Rough figures, taken from calculations and perturbed at random

crystal, symmetry, system, theory, remark, result
zinc-blende GaAs, -, Te on As's site next to interstitial H, approximate HSE06, -, +2/0 charge-state transition energy above the VBM 0.27 eV
GaP, -, "interstitially diffusing Ge in the +2 charge state, zinc-blende", approximate r2SCAN, -, activation energy for migration (in all three dimensions) 1.71 eV
"Hf0.5Zr0.5O2 in hafnia's polar orthorhombic form, with Hf and Zr in alternate (001) planes", -, nearest-neighbor pair of lanthanum replacing a zirconium atom and aluminum in place of one hafnium atom, approximate HSE06, Al_Hf–La_Zr(0) can rearrange into a lower defect; the host may rearrange around Al_Hf–La_Zr(0); Al_Hf–La_Zr can rearrange into a lower defect, energy of the 0/-2 transition above the valence band top 1.07 eV
hexagonal BN, -, Al_B-B_N pair, approximate HSE06, -, +2/+1 thermodynamic level below the CBM 4.38 eV
zinc-blende SiGe, -, "P in place of one Si atom beside P in place of one Ge atom, an ordered alloy", approximate HSE06, P_Ge–P_Si can rearrange into a lower defect, E(+1/0) − E_VBM 0.6 eV
CuAu-type InGaAs2, -, "Be at a site normally held by Ga immediately neighbouring Si occupying one In site, an ordered alloy", approximate HSE06, -, neutral-state association energy 1.11 eV
monoclinic HfO2, P21/c, one In atom in place of a host Hf atom in the first coordination shell of one Lu atom in place of a host Hf atom, approximate HSE06, the host may rearrange around In_Hf–Lu_Hf(0), neutral complex dissociation energy 1.11 eV
Si2N2O, -, "0 state of interstitial Zn, orthorhombic", approximate r2SCAN, -, migration barrier (along [0 0 1]) 0.08 eV
alpha-quartz GeO2, -, complex of hafnium in place of one germanium atom and nitrogen on the oxygen site, approximate HSE06, the host may rearrange around Hf_Ge–N_O(+2); the host may rearrange around N_O(+2), binding energy (positive if they attract) (Hf_Ge(0) + N_O(+2) → Hf_Ge–N_O(+2)) 1.02 eV
wurtzite BeO, -, substitutional Li on the Be sublattice paired with a H atom at an interstitial site, approximate HSE06, -, E_B (neutral) 7.03 eV
wurtzite AlN, -, complex of a gallium atom occupying an aluminum site and germanium replacing an aluminum atom, approximate HSE06, -, E_C − ε(+1/-1) 1.49 eV
diamond cubic Si, -, nearest-neighbor pair of a C_i interstitial and bismuth in place of one silicon atom, approximate HSE06, -, binding energy of the +1 complex 0.34 eV
ZrO2, P21/c, "Pt_int carrying total charge 0, monoclinic", approximate r2SCAN, "The lowest form's or the saddle's largest moves, in the smaller cell and then in HSE06, add up to over 0.8 Å, so HSE06's value is less sure", migration barrier (within the (1 0 0) plane) 2.5 eV
Al2O3, -, "Na atom at an interstitial site, q = +1, corundum", approximate r2SCAN, -, long-range migration barrier (within the (0 0 1) plane) 2.46 eV
4H-SiC, P63mc, complex of Cl substituting for C and substitutional N on the C sublattice, approximate HSE06, -, fixed-charge binding energy (q = +3) -0.72 eV
wurtzite GaN, P63mc, In on the Ga site next to a missing N atom, approximate HSE06, at or just beyond a band edge in HSE06, "0/-1 level, VBM-referenced 3.43 eV"